Surrogate-model predictions

Formula  Method  Remark  Work per unit area to separate the interface into two free surfaces [J m⁻²]
film of CrB(111) on monoclinic HfO2(10-1)  estimated r²SCAN+rVV10  this method failed a lab check: work of separation  1.9